Compound  Space group  Theory  Remark  Result
crystalline Ta3HfC4 deposited on Al2O3, with 2 O/nm² at the interface  -  ML-r2SCAN meta-GGA  a learned potential made the glass; this method failed a lab check  effective work function 4.95 eV
CdS (11-20) [P63mc]/LiPd (10-11) [P-6m2]  -  ML-r2SCAN+rVV10  this method failed a lab check  work of separation 1.49 J/m²
Ru5Si3 (110) [Pbam]/Ga2AsP (001) [P-4m2] [zincblende (100)], coincidence cell 2  -  ML-r2SCAN+rVV10 with HSE06 band edges  this method failed a lab check  electron barrier 1.11 eV
β-(Al0.25Ga0.75)2O3/β-(Al0.625Ga0.375)2O3 heterostructure grown on β-Al0.25In0.25Ga1.5O3(010)  -  an ML model of a dielectric-dependent hybrid+SOC  this method failed a lab check  hole barrier from the first layer into the second 0.15 eV
a-SiO2-MgO-La2O3 (39.5 mol% MgO and 16.3 mol% La2O3, balance SiO2)  -  an ML model of a learned potential  -  density 4.01 g/cm³
Sr2LaBiO6  No. 148  ML-r2SCAN meta-GGA  -  predicted band gap 2.81 eV
amorphous Ge13Sb37Si23Te27  -  ML-r2SCAN+rVV10  a learned potential made the glass  Young's modulus 34.2 GPa
Hf4Nb6CdSn4C8  No. 10  ML-r2SCAN meta-GGA  -  formation energy -0.64 eV per atom
LaH2 (111) [Fm-3m]/CeO2 (111) [Fm-3m]  -  ML-r2SCAN+rVV10  this method failed a lab check  work of separation 1.96 J/m²
GdB2 contact to BAs (110)  -  ML-r2SCAN with HSE06 band edges  this method failed a lab check; 4f levels left out  electron barrier 1.47 eV
Li-ended LiAlO2 (101) (γ-LiAlO2 type)/Na (110) interface  -  ML-r2SCAN+rVV10 with HSE06 band edges  -  electron barrier 1.21 eV
CaSnBr4  No. 12  ML-r2SCAN+rVV10  -  mean lattice thermal conductivity with one isotope of each element at 300 K by the Boltzmann equation in r2SCAN 1.07 W/(m K)